Here we consider Na2CaNi2F8, which has an ML-estimated volume per atom of 12.38 Å³. Here we consider K5SnP3, which has an ML-estimated volume per atom of 31.3 Å³. Here we consider NaTa4Tl3P2O17 (Ama2, no. 40), which has an ML-estimated volume per atom of 14.56 Å³. Here we consider K6Mg3MoP6, which has an ML-estimated volume per atom of 27.6 Å³. Here we consider MgCeB2, which has an ML-estimated volume per atom of 15.05 Å³. Here we consider CsGaCdSe3, which has an ML-estimated volume per atom of 30.8 Å³. Here we consider KCu2PO4, which has an ML-estimated volume per atom of 13.78 Å³.